| compound | functional | remark | n-type barrier height [eV] |
|---|---|---|---|
| TiTe/ZnO (101̄0) | ML-r²SCAN with HSE06 band edges | this method failed a lab check | -0.41 |
| Ca2N on In2AsP(001) | ML-r²SCAN with HSE06 band edges | this method failed a lab check | -0.32 |
| RhTe₂/F-terminated diamond (001) | ML-r²SCAN with HSE06 band edges | this method failed a lab check | 1.69 |
| Ni₄B₃/Si (111), with interfacial Li | ML-r²SCAN with HSE06 band edges | this method failed a lab check | 0.44 |
| YPt₃/O-terminated diamond (111) | ML-r²SCAN with HSE06 band edges | this method failed a lab check | 4.31 |
| Ca₅Si₃/AlN (0001̄) | ML-r²SCAN with HSE06 band edges | this method failed a lab check | 2.92 |
| Mg₂La/diamond (001) | ML-r²SCAN with HSE06 band edges | this method failed a lab check | 4.35 |
| Ni2Si on F-terminated diamond(111) | ML-r²SCAN with HSE06 band edges | this method failed a lab check | 0.94 |